Crystal	Theory	Remark	Estimated optical band gap Eg from the Tauc plot [eV]
a-Ge10Al79Se11	ML-r2SCAN with HSE06's shift	a learned potential made the glass; this method failed a lab check	1.75